Surrogate-model predictions

Within ML-r2SCAN+rVV10, fcc Cu (100) deposited on rhombohedral RbNdSe2 (10-11) (remark: this method failed a lab check: work of separation) is found to have a work of separation of 0.8 J/m².

P-3m1 SrZn2P2(0001) on Cmcm AgCuS(100) was studied in ML-r2SCAN+rVV10, where its work of separation equals 0.83 J/m².

Within ML-r2SCAN+rVV10, rhombohedral RbTmS2 (10-14) deposited on tetragonal BaTe3 (100) is found to have a work of separation of 0.43 J/m².

Within ML-r2SCAN+rVV10, P63/mcm Sc5Si3(0001) on P-3m1 ZrSe2(0001) (remark: this method failed a lab check: work of separation) is found to have a work of separation of 1.8 J/m².

Within ML-r2SCAN+rVV10, hexagonal Mo2GaC (0001) deposited on cubic Ir (100) is found to have a work of separation of 6.61 J/m².

Within ML-r2SCAN+rVV10, Cr(110) on B-ended MgB2(10−14) (aluminium diboride structure) (remark: this method has passed no lab check, and failed one on pairs that react) is found to have a work of separation of 3.03 J/m².

delafossite PtCoO2 (01-12) deposited on tetragonal Ti2N (210) was studied in ML-r2SCAN+rVV10, where its work of separation equals 3.99 J/m².

Within ML-r2SCAN+rVV10, cubic ScPt3 (100) deposited on rock-salt PaAs (100) is found to have a work of separation of 3.86 J/m².

Within ML-r2SCAN+rVV10, P21/c Ca3WO6(001) on I-42m Cu2CdSnS4(001) is found to have a work of separation of 1.07 J/m².

Within ML-r2SCAN+rVV10, Pa-3 SrN2O6(110) on F-43m GaAs(110) is found to have a work of separation of 0.36 J/m².

orthorhombic ScGe (010) deposited on hexagonal Pd2Si (10-10) was studied in ML-r2SCAN+rVV10, where its work of separation equals 2.46 J/m².

Within ML-r2SCAN+rVV10, B2 HoRh (111) deposited on cubic TiRu (111) is found to have a work of separation of 4.05 J/m².